Surrogate-model predictions

Pm-3m PrMg(110) on I4/mcm Cr5B3(101); ML-predicted r2SCAN+rVV10; work of separation W_sep 3.52 J/m2
Mo2B(101)/AlSb(110); ML-predicted r2SCAN+rVV10 (remark: this method failed a lab check: work of separation); work of separation W_sep 2.55 J/m2
Be(0001)/Pd(100); ML-predicted r2SCAN+rVV10; work of separation W_sep 4.7 J/m2
Sc(0001) in contact with Ta2O5(110) (B-type pentoxide type); ML-predicted r2SCAN+rVV10 (remark: this method failed a lab check: a work of adhesion's change between two substrates); work of separation W_sep 2.75 J/m2
Pm(0001)/RbLaS2(0001); ML-predicted r2SCAN+rVV10 (remark: this method failed a lab check: work of separation); work of separation W_sep 0.27 J/m2
LaMg(111)/CuAl2(211); ML-predicted r2SCAN+rVV10; work of separation W_sep 2.35 J/m2
Hf2Ge(211)/PbS(111); ML-predicted r2SCAN+rVV10 (remark: this method failed a lab check: work of separation); work of separation W_sep 1.54 J/m2
P-3m1 La2O2S(0001) on Pnma Ca2SiO4(100); ML-predicted r2SCAN+rVV10; work of separation W_sep 0.81 J/m2
Pm-3m SrHg(110) on Fm-3m Cu(100); ML-predicted r2SCAN+rVV10; work of separation W_sep 2.11 J/m2
P-3m1 TiTe2(0001) on Pn-3m Cu2O(111); ML-predicted r2SCAN+rVV10 (remark: this method failed a lab check: work of separation); work of separation W_sep 0.81 J/m2
SrMg(111)/rhombohedral Ga2O3(0001); ML-predicted r2SCAN+rVV10 (remark: this method failed a lab check: work of separation); work of separation W_sep 2.38 J/m2
ThO2(111)/BaCu2S2(101); ML-predicted r2SCAN+rVV10; work of separation W_sep 0.6 J/m2